Machine-learning estimates, not calculations

diamond-cubic Ge [Fd-3m], C_i interstitial paired with a Ni_i interstitial | estimated HSE06 (remark: shallow levels aren't counted) | transition level above valence band (0/-1) 0.65 eV
zircon-type ZrSiO4, one In atom in place of a host Si atom and Cl occupying one O site on neighbouring sites | surrogate HSE06 (remark: shallow levels aren't counted) | transition level above valence band (+3/+2) 0.25 eV
bulk 2H-WSe2, F_Se-P_Se complex | ML-HSE06 (remark: shallow levels aren't counted) | 0/-1 level relative to the VBM 1.25 eV
rhombohedral LaAlO3, V_Al-V_Al pair | ML-HSE06 (remark: shallow levels aren't counted) | ε(-3/-4) above the valence band maximum 1.58 eV
hafnon, HfSiO4, complex of substitutional Ge on the Hf sublattice and a Nb_Si substitution | ML-HSE06 (remark: shallow levels aren't counted) | -2/-3 level, VBM-referenced 6.2 eV
HfO2 [Pca21], substitutional Se on the O site with one In atom in place of a host Hf atom as its nearest neighbour | ML-HSE06 (remark: shallow levels aren't counted) | transition level above valence band (+7/+5) 0.53 eV
2H-WS2 [P63/mmc], 1NN complex of Zr substituting for W with Li occupying one W site | estimated HSE06 (remark: shallow levels aren't counted) | E(0/-1) − E_VBM 0.06 eV
3C-SiC, single Si vacancy paired with an extra Mn atom between lattice sites at nearest-neighbour distance | ML-HSE06 (remark: shallow levels aren't counted) | energy of the +2/+1 transition above the valence band top 0.63 eV
bulk 2H-MoS2, C_S-Sr_Mo complex | surrogate HSE06 (remark: shallow levels aren't counted) | ε(0/-1) − E_V 0.65 eV
sapphire (Al2O3), Hf on Al's site next to Li on Al's site | estimated HSE06 (remark: shallow levels aren't counted) | energy of the -1/-2 transition above the valence band top 7.73 eV
rutile SnO2, nearest-neighbour pair of Ca on the Sn sublattice and the N_O substitutional defect | surrogate HSE06 (remark: shallow levels aren't counted) | transition level for +4/+3 relative to the VBM 0.6 eV
orthorhombic Si2N2O, substitutional Sn on the Si site next to one Al atom in place of a host Si atom | surrogate HSE06 (remark: shallow levels aren't counted) | 0/-1 charge-state transition energy above the VBM 0.93 eV
cubic BN, Al on B's site next to interstitial F | ML-estimated HSE06 (remark: shallow levels aren't counted) | E(+1/0) − E_VBM 1.12 eV
zinc-blende CdTe [F-43m], Ti in place of one Cd atom next to a Ni_i interstitial | surrogate HSE06 (remark: shallow levels aren't counted) | transition level above valence band (+1/0) 0.8 eV
quartz-type GeO2, complex of one W atom in place of a host Ge atom and the Co_i defect at nearest-neighbour separation | estimated HSE06 (remark: shallow levels aren't counted) | location of ε(+3/+2) above the valence band edge 2.03 eV
wurtzite BeO, nearest-neighbor pair of interstitial nitrogen and nitrogen replacing an oxygen atom | ML-predicted HSE06 (remark: shallow levels aren't counted) | -2/-4 level relative to the VBM 7.89 eV
beta-Si3N4, nearest-neighbor pair of a lithium interstitial and niobium replacing a silicon atom | estimated HSE06 (remark: shallow levels aren't counted) | thermodynamic +2/+1 level above the valence band 2.44 eV
wurtzite GaN, Mn_Ga-Nb_Ga pair | ML-predicted HSE06 (remark: shallow levels aren't counted) | ε(+2/+1) above the valence band maximum 0.71 eV
CaF2 [Fm-3m], Ga-on-Ca substitution with Y at a site normally held by Ca as its nearest neighbour | ML-HSE06 (remark: shallow levels aren't counted) | ε(0/-2) referenced to the valence band edge 8.69 eV
α-quartz SiO2 [P3221], K_i interstitial beside Sr in place of one Si atom | ML-HSE06 (remark: shallow levels aren't counted) | +1/0 thermodynamic level (from VBM) 1.87 eV
silicon, Au in place of one Si atom beside an Ag_Si substitution | estimated HSE06 (remark: shallow levels aren't counted) | 0/-1 charge-state transition energy above the VBM 0.69 eV
zinc-blende GaAs [F-43m], F_As-Si_Ga pair | ML-predicted HSE06 (remark: shallow levels aren't counted) | transition level for +1/-1 relative to the VBM 0.96 eV
β-Ga2O3, Ti_Ga-Cu_i complex | ML-estimated HSE06 (remark: shallow levels aren't counted) | energy of the +2/+1 transition above the valence band top 3.1 eV
2H-AlN, complex of Ti on the Al sublattice and a single Cr interstitial at nearest-neighbour separation | ML-estimated HSE06 (remark: shallow levels aren't counted) | +4/+3 charge-state transition energy above the VBM 0.03 eV